Estimates for ideal, clean interfaces

Calculations on P4/mmm FePt(101) on Cmcm HfTe5(010) with surrogate r2SCAN+rVV10 yield a work of separation of 0.9 J/m2.
Calculations on a film of CuAl2(101) (I4/mcm) on AlNbO4(001) (C2/m) with surrogate r2SCAN+rVV10 (remark: this method failed a lab check: work of separation) yield a work of separation of 0.8 J/m2.